Compound  Method  Remark  Result
SrTe2 (2L)  ML-r2SCAN+rVV10  this method failed a lab check  ideal work of separation 0.32 J/m2
Zr(10-11) [P63/mmc] deposited on Y2Ti2O7(110) [Fd-3m], fit 2  ML-r2SCAN+rVV10 with HSE06 band edges  this method failed a lab check  Schottky barrier to the conduction band 0.4 eV